Nb<sub>2</sub>Nd<sub>4</sub>LiNaO<sub>12</sub> (C2/m) was studied in ML-HSE06, where its refraction index equals 2.00.